compound & functional & remark & static dielectric constant \\
\hline
amorphous Y-doped Ta$_2$O$_5$ (19 cation % Y) & ML-r2SCAN & a learned potential made the glass & 18.6 \\
a-Hf-Zr-Al-Sc-O (cation ratio Hf:Zr:Al:Sc = 55:24:15:6) & ML-r2SCAN & a learned potential made the glass & 19.0 \\